Estimates, from a fitted model

# ML-estimated highest zone-center phonon frequency [meV]
K6Ho2Sn3 23.2
Na2PtCl4 41.8
KBTe4NH9 361
V4O11 124
Gd2C3 140
monoclinic Sm6I1.95Br11.05 (C2/c) 22.9
K2PtO2 66.2
RbSb3 24.2
Mn2CrFeO6 86.0
Rb6Ho21Se34Cl 27.4
La2MoO12Se3 116
KLa2OsO6 94.3
Ti1.007Se0.5S1.5 45.9
Ti3SbBr2 37.3
SrMg2P2 39.4
Ag2Cr(WO4)2 111